These calculated values have been blurred a little, so none is exact

approximate HSE06 predicts that F on O's site next to interstitial H in wurtzite ZnO has a binding energy (Fermi level at the conduction band's bottom) of -0.58 eV.
approximate HSE06 predicts that the first-neighbour pair formed by Y substituting for Hf and the Zr_Hf substitutional defect in ferroelectric orthorhombic HfO2 has a complex binding energy, Y_Hf(0) + Zr_Hf(0) → Y_Hf–Zr_Hf(0) of -0.1 eV.
approximate HSE06 predicts that the Ta_Hf-V_Hf pair in HfZrO4 (Pc) (an ordered alloy) (remark: Ta_Hf–v_Hf(-4) may not be converged; v_Hf can rearrange into a lower defect) has a binding energy (positive if they attract) (Ta_Hf(0) + v_Hf(-4) → Ta_Hf–v_Hf(-4)) of 0.14 eV.
approximate HSE06 predicts that a B atom occupying a N site paired with a Be atom occupying a B site in h-BN (P63/mmc) has a complex binding energy with E_F at the conduction band's bottom of -1.98 eV.
approximate HSE06 predicts that substitutional lithium on the gallium sublattice beside carbon replacing an oxygen atom in β-Ga2O3 (C2/m) (remark: C_O–Li_Ga(0) has rearranged away from the named sites) has a binding energy for all-neutral constituents of 3.63 eV.
approximate HSE06 gives a nearest-neighbor pair of Ga in place of one Ge atom and Al at a Ge site in tetragonal GeO2 a binding energy of the neutral pair of 0.41 eV.
approximate HSE06 gives a single N atom replacing C adjacent to N substituting for C in 4H-SiC (remark: N_C–N_C(+1) may not be converged) an association energy for N_C(+1) + N_C(+1) + e⁻ → N_C–N_C(+1) of -0.25 eV.
approximate HSE06 predicts that the nearest-neighbour configuration of a single O vacancy and the O monovacancy in monoclinic ZrO2 (P21/c) has a neutral complex dissociation energy of 0.11 eV.
approximate HSE06 gives C occupying one N site as a nearest neighbour of Li on the Al sublattice in wurtzite AlN (remark: C_N–Li_Al(+4) can rearrange into a lower defect; C_N–Li_Al(+4) may not be converged; C_N–Li_Al can rearrange into a lower defect) a binding energy of the pair in charge state +4 of 5.46 eV.
approximate HSE06 predicts that N at a site normally held by Si directly beside interstitial F in silicon has a binding energy in the neutral charge state of 2.1 eV.
approximate HSE06 gives sulfur on the oxygen site paired with a Li_i interstitial in α-quartz SiO2 (remark: the host may rearrange around S_O–Li_i(-1); the host may rearrange around Li_i(-1)) a binding energy (positive if they attract) (S_O(0) + Li_i(-1) → S_O–Li_i(-1)) of 0.9 eV.
approximate HSE06 predicts that a nearest-neighbor pair of Si in place of one In atom and Mg on the In site in bixbyite In2O3 has a binding energy (positive if they attract) (Mg_In(0) + Si_In(+1) → Mg_In–Si_In(+1)) of 0.63 eV.